{"compound": "SrRh2Si2", "space_group": "I-4", "method": "ML-r2SCAN", "room-temperature resistivity [μΩ-cm]": 27.6}
{"compound": "PdSbSe", "space_group": "P213", "method": "ML-r2SCAN", "room-temperature resistivity [μΩ-cm]": 40.5}
{"compound": "LaCeNi2Sb4", "space_group": "P4/nmm", "method": "ML-PBEsol + SOC", "room-temperature resistivity [μΩ-cm]": 50}
{"compound": "HfZr4C4", "space_group": "I4/m", "method": "ML-r2SCAN", "room-temperature resistivity [μΩ-cm]": 24.4}
{"compound": "YBiSb2", "space_group": "P4/nmm", "method": "ML-r2SCAN", "room-temperature resistivity [μΩ-cm]": 36.3}
{"compound": "Ti2O", "space_group": "I41/amd", "method": "ML-r2SCAN", "room-temperature resistivity [μΩ-cm]": 41.1}
{"compound": "YAgAl", "space_group": "P-62m", "method": "ML-r2SCAN", "room-temperature resistivity [μΩ-cm]": 36.4}
{"compound": "CeCoBeGe2", "space_group": "I-4m2", "method": "ML-PBEsol", "room-temperature resistivity [μΩ-cm]": 38.8}
{"compound": "ZrNi3Zn9", "space_group": "C2/m", "method": "ML-PBEsol + SOC", "room-temperature resistivity [μΩ-cm]": 29.3}
{"compound": "La3Zn33Fe6Co", "space_group": "C2/m", "method": "ML-r2SCAN", "room-temperature resistivity [μΩ-cm]": 71}
{"compound": "Sr3Ca2Zn2", "space_group": "C2/m", "method": "ML-r2SCAN", "room-temperature resistivity [μΩ-cm]": 42.6}
{"compound": "Ba2CaIn6Ni2Pd", "space_group": "P4mm", "method": "ML-PBEsol", "room-temperature resistivity [μΩ-cm]": 26.3}
{"compound": "NiRhAl", "space_group": "P-3m1", "method": "ML-r2SCAN", "room-temperature resistivity [μΩ-cm]": 8.8}
{"compound": "V4ZnAlN2", "space_group": "P-6m2", "method": "ML-r2SCAN", "room-temperature resistivity [μΩ-cm]": 43.4}
{"compound": "HfY2N", "space_group": "Cmmm", "method": "ML-PBEsol + SOC", "room-temperature resistivity [μΩ-cm]": 41.2}
{"compound": "SrRhGe2", "space_group": "Cmcm", "method": "ML-r2SCAN", "room-temperature resistivity [μΩ-cm]": 31.8}
{"compound": "Ba12MgZn3N5", "space_group": "P-1", "method": "ML-r2SCAN", "room-temperature resistivity [μΩ-cm]": 171}
{"compound": "Sc2ZrN3", "space_group": "P63/mmc", "method": "ML-r2SCAN", "room-temperature resistivity [μΩ-cm]": 27.1}
{"compound": "KNi3AgTe2", "space_group": "P4/nmm", "method": "ML-r2SCAN", "room-temperature resistivity [μΩ-cm]": 45.4}
{"compound": "Sc3Cu4Sn4", "space_group": "P-3m1", "method": "ML-r2SCAN", "room-temperature resistivity [μΩ-cm]": 20.4}
{"compound": "Mn2Ti6N9", "space_group": "P-31m", "method": "ML-r2SCAN", "room-temperature resistivity [μΩ-cm]": 100}
{"compound": "SrNiGe", "space_group": "Pnma", "method": "ML-r2SCAN", "room-temperature resistivity [μΩ-cm]": 71}
{"compound": "Y2Fe27Sn6B15", "space_group": "P-43m", "method": "ML-PBEsol", "room-temperature resistivity [μΩ-cm]": 108}
{"compound": "Ca2GaAl2", "space_group": "Pccn", "method": "ML-r2SCAN", "room-temperature resistivity [μΩ-cm]": 49}